A fitted model's guesses for materials that may not exist.

ML-HSE06 hybrid DFT gives the (100) facet of Ni₃VS₄ (P-43m, no. 215) (from the bulk band edges) a valence band maximum below the vacuum level of 5.63 eV.
ML-r2SCAN meta-GGA predicts that the (110) facet of Sr₂VO₄Cl (Pbcm, no. 57) (from the bulk band edges) has a valence band maximum below the vacuum level of 7.22 eV.
ML-HSE06 hybrid DFT gives the (11-23) facet of K₃PaU₂O₉ (P-3m1, no. 164) (from the bulk band edges) a valence band maximum below the vacuum level of 4.72 eV.
ML-HSE06 hybrid DFT gives the (011) facet of LiMg₂AlO₄ (Pmc2₁, no. 26) (from the bulk band edges) a valence band maximum below the vacuum level of 6.89 eV.